Estimates, from a fitted model

Columns: ML-estimated bulk modulus B [GPa]; ML-estimated Debye temperature [kelvins]
SmFeS3 (space group Pnma) is 80 311
Zr<sub>5</sub>O(PO<sub>4</sub>)<sub>6</sub> is 120 559
Ti<sub>2</sub>Al<sub>0.9</sub>Sn<sub>0.1</sub>C is 140 675
Nb<sub>2</sub>PtC is 260 381
K<sub>6</sub>Zn<sub>2</sub>C<sub>4</sub>SO<sub>16</sub> is 38 338
Ho<sub>3</sub>GaS<sub>6</sub> is 78 287
Ge7Ir3 is 170 360
Rb3Cd2Cl7 is 23 194
BeSiSb<sub>2</sub> is 66 335
NaF<sub>2</sub> is 31 332
CsFeSiO4 is 46 331
B2Mo0.59Re0.41 is 320 715
Zr2Pt (space group I4/mcm) is 140 200
Fe<sub>2.75</sub>Si<sub>0.25</sub>O<sub>4</sub> is 190 532
PrCoPt<sub>5</sub> is 190 267
Au<sub>3</sub>N is 90 161
LaCeSi (space group I4/mmm, tetragonal) is 46 213
Sn<sub>3</sub>P<sub>4</sub> is 47 287
Zr<sub>2</sub>MgSe (space group P6<sub>3</sub>/mmc, hexagonal) is 90 314
TiB<sub>2</sub>S<sub>5</sub> is 24 317
HfSiAg<sub>2</sub>S<sub>5</sub> is 47 223
BaEu<sub>5</sub>Al<sub>2</sub>O<sub>8</sub>F<sub>2</sub> is 100 362
Ca<sub>2</sub>YTaO<sub>6</sub> is 150 494
PbS2 is 56 206
Ta2Ni4O9 (space group P-3c1) is 190 487
AsMoFe is 200 419
ZrNiBi is 110 258
Sb<sub>0.25</sub>Ne<sub>0.75</sub> is 4.3 110
PtB2O5 is 140 559
Sr<sub>2</sub>Ca<sub>11</sub>Te<sub>13</sub> is 40 236
Co<sub>3</sub>Te<sub>0.86</sub>P<sub>0.14</sub> is 110 288
NdSe<sub>3</sub> is 50 209